A fitted model's guesses for real and hypothetical materials (not simulated directly):

ML-r2SCAN+rVV10 run on (001)-oriented CuInS4Si surface (space group Cmcm, #63), from the bulk band edges finished: electron affinity = 4.33 eV
ML-r2SCAN run on Sr2Pt3Ga4In (space group P-4m2) finished: interband ε2 (1 eV) = 30.9